These calculated values have been blurred a little, so none is exact.

The predicted metastable (-2/-3) CTL above the VBM for Sr on Hf's site next to Y on Hf's site in HfZrO4 (Pc, an ordered alloy), using approximate HSE, is 1.4 eV.
Here the metastable (0/-1) CTL above the VBM for the Cl-La pair (Cl_O–La_Al) in corundum (Al₂O₃) (remark: Cl_O–La_Al(-1) has rearranged away from the named sites; the host may rearrange around Cl_O–La_Al(-1)) is given by approximate r²SCAN as about 5.98 eV.
Here the metastable (-1/-2) CTL above the VBM for an In vacancy defect (v_In) in InGaZnO₄ (P2/m, monoclinic, an ordered alloy) is given by approximate r²SCAN as about 0.5 eV.
Entry for the N-N pair (N_O–N_O) in MgO (Fm3̄m, cubic): approximate r²SCAN metastable (+1/0) CTL above the VBM = about 1.5 eV.
Q: What is the approximate r²SCAN metastable (+1/0) CTL above the VBM for the F-Sb pair (F_O–Sb_Ge) in rutile GeO₂ (P4₂/mnm, tetragonal)? A: about 2.3 eV.
Estimated metastable (+1/0) CTL above the VBM for the Al-vacancy pair (Al_Zn–v_In) in InGaZnO₄ (P2/m, monoclinic, an ordered alloy) (remark: Al_Zn–v_In(+1) can rearrange into a lower defect; the host may rearrange around Al_Zn–v_In(+1); Al_Zn–v_In(0) can rearrange into a lower defect; Al_Zn–v_In can rearrange into a lower defect) (approximate HSE): about 1.66 eV.
Applied to C on O's site in HfZrO4 (Pc, an ordered alloy), approximate r²SCAN gives the metastable (0/-1) CTL above the VBM as 2.2 eV.
The metastable (0/-1) CTL above the VBM for the C-Zr pair (C_O–Zr_Hf) in monoclinic HfO₂ (P2₁/c, monoclinic), according to approximate r²SCAN, is 1.7 eV.
Approximate r²SCAN predicts the metastable (+4/+3) CTL above the VBM for the Mg-N pair (Mg_Zr–N_O) in monoclinic ZrO₂ (P2₁/c, monoclinic) to be about -0.84 eV.
Q: What is the approximate HSE metastable (+1/0) CTL above the VBM for Sn on Al's site in wurtzite AlN (P63mc)? A: about 4.74 eV.
Entry for N on O's site in cubic Sc2O3 (Ia-3): approximate HSE metastable (+3/+2) CTL above the VBM = about 0.46 eV.
The approximate r²SCAN prediction for the metastable (0/-1) CTL above the VBM of the F-S pair (F_O–S_O) in low quartz (SiO₂) is 3.90 eV.
Here the metastable (+2/+1) CTL above the VBM for the Hf-Sc pair (Hf_Zr–Sc_Zr) in m-ZrO₂ is given by approximate HSE as 0.28 eV.
With approximate r²SCAN, the metastable (-1/-2) CTL above the VBM for the Al-La pair (Al_Hf–La_Hf) in baddeleyite-type HfO₂ is about 1.09 eV.
We consider a lanthanum–oxygen divacancy (v_La–v_O) in hexagonal La₂O₃, for which the approximate HSE metastable (-3/-4) CTL above the VBM is 5.25 eV.
Approximate HSE predicts the metastable (-2/-3) CTL above the VBM for the N-N pair (Nᵢ–Nᵢ) in m-HfO₂ to be about 4.00 eV.
The approximate PBE0 value of the metastable (-1/-2) CTL above the VBM for Ba on Hf's site in monoclinic HfO2 (P21/c) is about 1.60 eV.
The approximate HSE metastable (0/-1) CTL above the VBM for the N-Si pair (N_C–Si_C) in 4H-SiC is 3.12 eV.
